Surrogate-model predictions

surrogate HSE gives the Sn–Al complex (SnC–AlSi) in 4H-SiC (P6_3mc, hexagonal) (remark: shallow levels aren't counted) a transition level above valence band (0/-1) of 1.62 eV.